Values estimated by a neural network for materials that may not exist (not simulated directly)

orthorhombic SrMg₃Au₂ (#71) was studied in ML-r2SCAN, where its ε2 at 1.5 eV excluding the intraband (Drude) term equals 20.2.

orthorhombic Zr₃Mn₃Nb₉C₅ (#51) was studied in ML-r2SCAN, where its ε2 at 1.5 eV excluding the intraband (Drude) term equals 30.3.